Er3Mo4O16F (P-1), substitutional Nb on the Mo site, in the growth that favours it most
functional: ML-r²SCAN with HSE06 band edges
remark: further charges may be stable
formation energy with the Fermi level at midgap: 1.9 eV